None of the values below was calculated or measured; each is a machine-learned estimate of what the named method would yield. Some random noise has been added.

Note that the estimated r2SCAN dopant segregation energy (best interface site relative to the semiconductor interior, negative if the interface is preferred) for an interstitial O atom at the plane of contact between Os and Si(111) (remark: an idealized interface) is -0.6 eV.
The estimated r2SCAN number for the segregation energy (final minus initial energy as the dopant leaves the semiconductor interior for the best interface site) of an extra Ni atom between lattice sites at an interface site in the V5Si3/SiGe(001) stack (remark: an idealized interface) is -2.3 eV.
For a system consisting of the HfGa3 (relaxed from COD 1522705)/Si(110) interface with Sn at a site normally held by Si (remark: an idealized interface), the estimated r2SCAN energy of segregation (dopant at the optimal interface site minus dopant in the semiconductor) is -0.8 eV.
This section concerns the Al_Si substitutional defect at the junction of Yb and Si(001) (remark: an idealized interface), whose energy of segregation (dopant at the optimal interface site minus dopant in the semiconductor) in estimated r2SCAN is -1.4 eV.
In estimated r2SCAN, the solute segregation energy (energy with the dopant at its preferred interface site less that with it in the semiconductor) associated with B on the Si sublattice at the plane of contact between La and SiGe(110) (remark: an idealized interface) is -0.54 eV.
For a system consisting of a single N atom replacing Si in the interfacial region of Sr5Ge3 (relaxed from COD 8101451)/Si(110) (remark: an idealized interface), the estimated r2SCAN interfacial dopant segregation energy is about -3.79 eV.
Based on estimated r2SCAN, the bulk-to-interface transfer energy (dopant energy at the best interface site minus that in the semiconductor) for one Zn atom in place of a host Si atom at the boundary between Si(001) and a film of Cr (bcc) (remark: an idealized interface) is estimated at -1.7 eV.
Question: For a single Cu interstitial where VSi2 (CrSi2 type) meets Ge(111) (remark: an idealized interface), what is the minimum segregation energy (interface minus semiconductor interior, at the most favourable site) in estimated r2SCAN? Answer: -2.0 eV.
Based on estimated r2SCAN, the energy of segregation (dopant at the optimal interface site minus dopant in the semiconductor) for the Ta_i defect at the plane of contact between CuTe and Si(110) (remark: an idealized interface) is estimated at -2.76 eV.
Modelling the S interstitial at the interface between HfH2 and Si(111) (remark: an idealized interface) with estimated r2SCAN, one finds that the minimum segregation energy (interface minus semiconductor interior, at the most favourable site) is -3.4 eV.
Property: bulk-to-interface segregation energy; system: Al on the Si sublattice at the buried interface of Ca (fcc)-covered Si(001) (remark: an idealized interface); estimated r2SCAN value: about -1.6 eV.
In the estimated r2SCAN description of interstitial F in the interfacial region of TaIr3/Si(110) (remark: an idealized interface), the interface segregation energy is about -2.3 eV.
The estimated r2SCAN number for the segregation energy (energy change on moving the dopant from inside the semiconductor to its most stable interface site) of a substitutional Sn atom at the interface of MgGa2 (relaxed from COD 1523559) on Si(111) (remark: an idealized interface) is -0.75 eV.
If estimated r2SCAN is used for an interstitial Li atom at the interface between V3Ge and Si(001) (remark: an idealized interface), the resulting interfacial segregation energy (energy at the preferred interface site, taking the semiconductor interior as zero) is -0.25 eV.
Property: interface segregation energy; system: the Ba/Si(001) interface with interstitial Na (remark: an idealized interface); estimated r2SCAN value: -0.8 eV.
We consider an extra S atom between lattice sites placed at the Ni3Sn4-on-Si(111) interface (remark: an idealized interface), for which the estimated r2SCAN dopant segregation energy is -2.46 eV.
In estimated r2SCAN, the minimum segregation energy (interface minus semiconductor interior, at the most favourable site) associated with Se on the Ge sublattice at the plane of contact between ScGe and Ge(111) (remark: an idealized interface) is -2.9 eV.
In the estimated r2SCAN description of a substitutional Se atom sitting between the Gd3Si5 film and the Ge(001) surface (remark: an idealized interface), the energy of segregation (dopant at the optimal interface site minus dopant in the semiconductor) is -4.26 eV.
